At the ML-r2SCAN+rVV10 level, C7H11Cl3O [#2] shows a bulk modulus of 11.1 GPa.

At the ML-r2SCAN level, ScRh deposited on AlGaN2(000-1) shows an interfacial energy per unit area (γ_int) of 1.16 J/m^2.

At the ML-r2SCAN+rVV10 level, amorphous Si0.59La0.3Bi0.11O1.49N0.203 (remark: a learned potential made the glass) shows a gravimetric density of 4.58 g/cc.

According to ML-r2SCAN, BaTa(SeO3)2Cl [#36] has a static relative permittivity of 15.7.

According to ML-HSE06, the (001) surface plane of Sr2Fe2OS2F2 [#139] (from the bulk band edges) has an ionization energy of 5.93 eV.

According to ML-HSE06 with spin–orbit coupling, In0.75Ga0.25As0.4375P0.5625/ZnSe on ZnSe(110) (remark: this method failed a lab check) has a valence band lineup (In0.75Ga0.25As0.4375P0.5625 measured from ZnSe) of 0.94 eV.

According to ML-HSE06, the (010) surface plane of TmHS [#41] (from the bulk band edges) (remark: 4f levels left out) has an ionization energy of 6.31 eV.

According to ML-r2SCAN+rVV10 with HSE06 band edges, R-3m CdCl2(0001) on Pnma Sb2S3(100) has a valence band lineup (CdCl2 measured from Sb2S3) of -3.08 eV.

At the ML-r2SCAN level, the (100) surface of LiYMgWN4 [Pna21] shows an ionization energy of 4.33 eV.

At the ML-r2SCAN+rVV10 level, amorphous (In2O3)0.25(ZnO)0.462(SnO2)0.287 (remark: a learned potential made the glass) shows a formation energy per atom (E_form) of -1.71 eV atom⁻¹.

At the ML-HSE06 with spin–orbit coupling level, the In0.5Ga0.5As0.8125P0.1875/InP0.1875As0.8125 interface, coherently strained to (110)-oriented InAs (remark: this method failed a lab check) shows a conduction band lineup (InAs0.8125P0.1875 measured from In0.5Ga0.5As0.8125P0.1875) of 0.08 eV.

According to ML-r2SCAN+rVV10, Nb2SeS3 [C2/m] has a plasma frequency ωp of 2.42 eV.

At the ML-r2SCAN level, the (301) surface plane of barium triselenide [#113] shows an ionization energy of 4.78 eV.

According to ML-r2SCAN, the (110) surface of Sc2Ag8InSn [P-4m2] has a surface energy σ of 1.04 J/m^2.

According to ML-r2SCAN, BaSr2Ni2Sb3Ir2 [P-6m2] has a plasma frequency ωp of 3.53 eV.

At the ML-r2SCAN with HSE06 band edges level, Mg-site Al (AlMg) in Mg5CdS6 [#12] (remark: further charges may be stable) shows a donor level (+/0) above Ev of 3.01 eV.